B2 YAg(110)/cubic LaZn(110) junction by ML-r2SCAN+rVV10 (remark: this method failed a lab check) -> work of separation W_sep 2.02 J/m2
cubic Xe(100)/α-B6O(10-11) junction by ML-r2SCAN+rVV10 (remark: this method failed a lab check) -> work of separation W_sep 0.18 J/m2
Fm-3m BaS(100) on R-3m B(10-11) by ML-r2SCAN+rVV10 (remark: this method failed a lab check) -> work of separation W_sep 1.43 J/m2
trigonal Ag2F(10-10)/double perovskite Ca3WO6(001) junction by ML-r2SCAN+rVV10 (remark: this method failed a lab check) -> work of separation W_sep 1.49 J/m2
C49 ZrSi2(010)/tetragonal TiAl3(112) junction by ML-r2SCAN+rVV10 (remark: this method failed a lab check) -> work of separation W_sep 3.48 J/m2
orthorhombic SrNbO3(010)/rhombohedral BaTiF6(11-20) junction by ML-r2SCAN+rVV10 (remark: this method failed a lab check) -> work of separation W_sep 1.30 J/m2
cubic Cs2PbCl6(110)/cubic AgCl(100) junction by ML-r2SCAN+rVV10 (remark: this method failed a lab check) -> work of separation W_sep 0.36 J/m2
monoclinic ZnAs2(100)/fcc Al(111) junction by ML-r2SCAN+rVV10 (remark: this method failed a lab check) -> work of separation W_sep 0.95 J/m2
hexagonal La(0001)/Pd3Si(110) (C2/m) junction by ML-r2SCAN+rVV10 (remark: this method failed a lab check) -> work of separation W_sep 3.24 J/m2
cubic TiRu(110)/A15 Nb3Te(111) junction by ML-r2SCAN+rVV10 (remark: this method failed a lab check) -> work of separation W_sep 3.96 J/m2
I4/mmm TiAl3(001) on Pm-3m ScRh3(110) by ML-r2SCAN+rVV10 (remark: this method failed a lab check) -> work of separation W_sep 5.39 J/m2
I4/mmm Cs2HgO2(101) on R-3 Ba2BiSbO6(01-12) by ML-r2SCAN+rVV10 (remark: this method failed a lab check) -> work of separation W_sep 0.59 J/m2
Pnnm CrB4(100) on Pnma Ca2Si(001) by ML-r2SCAN+rVV10 (remark: this method failed a lab check) -> work of separation W_sep 2.93 J/m2
hexagonal Nb5N6(0001)/tetragonal BaTiO3(100) junction by ML-r2SCAN+rVV10 (remark: this method failed a lab check) -> work of separation W_sep 2.24 J/m2
tetragonal BaTe3(001)/trigonal SiO2(01-11) junction by ML-r2SCAN+rVV10 (remark: this method failed a lab check) -> work of separation W_sep 0.85 J/m2
orthorhombic V3B4(001)/fcc Al(100) junction by ML-r2SCAN+rVV10 (remark: this method failed a lab check) -> work of separation W_sep 4.00 J/m2
tetragonal NbPd3(001)/PbHfO3(210) (P4mm) junction by ML-r2SCAN+rVV10 (remark: this method failed a lab check) -> work of separation W_sep 2.51 J/m2
cubic ZrMo2(111)/orthorhombic W2C(010) junction by ML-r2SCAN+rVV10 (remark: this method failed a lab check) -> work of separation W_sep 5.84 J/m2
tetragonal Si3Ge(112) [diamond structure (110)]/perovskite YScO3(100) junction by ML-r2SCAN+rVV10 (remark: this method failed a lab check) -> work of separation W_sep 1.88 J/m2
rock-salt KH(100)/hexagonal CuScO2(10-10) junction by ML-r2SCAN+rVV10 (remark: this method failed a lab check) -> work of separation W_sep 0.54 J/m2
orthorhombic Pd3S(001)/cubic SiGe(110) junction by ML-r2SCAN+rVV10 (remark: this method failed a lab check) -> work of separation W_sep 2.73 J/m2
orthorhombic YFeO3(001)/perovskite NdScO3(100) junction by ML-r2SCAN+rVV10 (remark: this method failed a lab check) -> work of separation W_sep 3.08 J/m2
tetragonal ZnCN2(110)/orthorhombic MgTi2O5(001) junction by ML-r2SCAN+rVV10 (remark: this method failed a lab check) -> work of separation W_sep 0.86 J/m2
monoclinic Ir4Si5(001)/tetragonal Ba2SnO4(001) junction by ML-r2SCAN+rVV10 (remark: this method failed a lab check) -> work of separation W_sep 1.62 J/m2